Machine-learning estimates, not calculations

With ML-r2SCAN, we obtain for Sn hopping via vacancies in SiC (P63mc) (4H, on Si's site, paired with a vacancy of Si, charge +1) an energy barrier for diffusion (excluding formation) of 6.35 eV.